La$_{3}$Tb$_{6}$Gd$_{9}$Zn$_{2}$P$_{2}$ (Immm) by ML-DFT-r2SCAN → smallest principal plasma frequency 1.18 eV
Sc$_{4}$RhAu$_{3}$ (P4/mmm) by ML-DFT-r2SCAN → smallest principal plasma frequency 5.20 eV
LaSc$_{2}$Cu (P4/mmm) by ML-DFT-r2SCAN → smallest principal plasma frequency 2.68 eV
Sn$_{3}$Se$_{2}$S (Immm) by ML-r2SCAN+rVV10 → smallest principal plasma frequency 0.82 eV
Y$_{3}$NiGa$_{3}$Fe$_{2}$ (P-62m) by ML-DFT-r2SCAN → smallest principal plasma frequency 2.09 eV
Rh3Ti2Pt4 (P4/nmm) by ML-DFT-r2SCAN → smallest principal plasma frequency 3.24 eV
CaMg$_{3}$Zn$_{4}$In$_{4}$Ag$_{12}$ (I4/m) by ML-DFT-r2SCAN → smallest principal plasma frequency 5.49 eV
ScNi$_{4}$ (Pnma) by ML-DFT-r2SCAN → smallest principal plasma frequency 2.75 eV
V$_{2}$PdGe (P4/mmm) by ML-DFT-r2SCAN → smallest principal plasma frequency 3.17 eV
BaPt$_{2}$Ge (Cmmm) by ML-DFT-r2SCAN → smallest principal plasma frequency 2.24 eV
Ca$_{2}$Zn$_{3}$Ga$_{4}$Al (P-4m2) by ML-DFT-r2SCAN → smallest principal plasma frequency 3.75 eV
Nb$_{3}$V$_{9}$Au$_{6}$C$_{8}$ (P31m) by ML-DFT-r2SCAN → smallest principal plasma frequency 2.29 eV
Mn$_{3}$Ni$_{2}$RhSb$_{3}$ (Amm2) by ML-DFT-r2SCAN → smallest principal plasma frequency 2.76 eV
MgNiHg$_{4}$ (Cmmm) by ML-DFT-r2SCAN → smallest principal plasma frequency 4.73 eV
Y2CuSi (P21/m) by ML-DFT-r2SCAN → smallest principal plasma frequency 1.93 eV
YIr$_{2}$Ga$_{2}$ (P4/nmm) by ML-DFT-r2SCAN → smallest principal plasma frequency 3.26 eV
LaTa15Ni4Pd3W (I-4) by ML-DFT-r2SCAN → smallest principal plasma frequency 1.87 eV
Ti$_{6}$IrPd$_{24}$Pt$_{4}$ (R-3m) by ML-DFT-r2SCAN → smallest principal plasma frequency 1.97 eV
YCo$_{3}$Ni$_{9}$ (C2/m) by ML-DFT-r2SCAN → smallest principal plasma frequency 3.66 eV
GeC$_{6}$ (R-3m) by ML-DFT-r2SCAN → smallest principal plasma frequency 2.78 eV
Y$_{8}$Zn$_{6}$Si$_{3}$Sb$_{4}$Ru$_{3}$ (P-3m1) by ML-DFT-r2SCAN → smallest principal plasma frequency 1.24 eV
Ba$_{6}$CuAg (I4/mmm) by ML-DFT-r2SCAN → smallest principal plasma frequency 1.86 eV
SrMgPtGe$_{2}$ (I-4m2) by ML-DFT-r2SCAN → smallest principal plasma frequency 4.11 eV
Zr$_{8}$TiPd$_{6}$Rh (Amm2) by ML-DFT-r2SCAN → smallest principal plasma frequency 2.10 eV